Within ML-DFT (r2SCAN), Pt3AsTe5 (P31m, No. 157) is found to have a K_0 of 48.6 GPa.
Ba2AuTaO6 (P21/m) was studied in ML-DFT (r2SCAN), where its K_0 equals 102 GPa.
Fe3In8 (C2/m, No. 12) was studied in ML-DFT (r2SCAN), where its K_0 equals 63 GPa.
Within ML-r2SCAN+rVV10, Ar2FrPoAu (P-1) is found to have a K_0 of 11.6 GPa.
MoNi3Pt2 (C2/m, No. 12) was studied in ML-r2SCAN+rVV10, where its K_0 equals 262 GPa.
Within ML-DFT (r2SCAN), Hf2Be2C3 (P6/mmm, No. 191) is found to have a K_0 of 234 GPa.
Within ML-DFT (r2SCAN), Y2PdRh3Al4 (P-4m2, No. 115) is found to have a K_0 of 130 GPa.
La2TiAu3Al4 (P-4m2) was studied in ML-DFT (r2SCAN), where its K_0 equals 96 GPa.
RbKMg2H6 (P4/mmm, No. 123) was studied in ML-DFT (r2SCAN), where its K_0 equals 35.2 GPa.
Within ML-DFT (r2SCAN), AlMo3O6 (R32, No. 155) is found to have a K_0 of 208 GPa.
Within ML-DFT (r2SCAN), SbP (Fm-3m, No. 225) is found to have a K_0 of 79 GPa.
GePbI4 (P2/m, No. 10) was studied in ML-DFT (r2SCAN), where its K_0 equals 10.4 GPa.